## Na2TcF6 (space group P-3m1, trigonal), evaluated at temperature T = 300 K
ML-r²SCAN results
lattice thermal conductivity κl in the absence of isotopic disorder: 1.20 W/(m K)

## YNbF6 (space group R-3m, rhombohedral)
ML-HSE06 results
predicted band-gap energy: 2.15 eV

## C9H12N2O5 (space group P21)
ML-r2SCAN+rVV10 results
shear modulus of elasticity: 7.4 GPa

## AlN(10-10)–NbGe2 interface
ML-r2SCAN with HSE06 band edges results
remark: this method failed a lab check
n-type SBH: 2.38 eV

## NbN (space group P-6m2, hexagonal), neutral v_{N} defect, N-rich
ML-r²SCAN results
formation enthalpy: 4.33 eV

## Al2SiO5(101) (andalusite type) covered by In(101)
ML-r2SCAN+rVV10 with HSE06 band edges results
n-type SBH: 2.44 eV

## KInSb4 (space group C2, monoclinic), temperature: 300
ML-r2SCAN+rVV10 results
isotropic average of the lattice thermal conductivity tensor at 300 K without isotopic disorder (phonon Boltzmann equation, r2SCAN meta-GGA): 0.99 W/(m K)

## Ti2Ir5Ga (space group P4/mmm, tetragonal)
ML-r²SCAN results
plasma frequency: 3.73 eV